- Sc16CoSb16As3Ru28 (#8): ML-r2SCAN stiffness matrix element C12 107 GPa
- Mn2CaF6 (#162): ML-r2SCAN stiffness matrix element C12 72 GPa
- RhPdGe (F-43m): ML-r2SCAN stiffness matrix element C12 139 GPa
- N18H18Bi2Br6S4 (P-1): ML-r2SCAN+rVV10 stiffness matrix element C12 14 GPa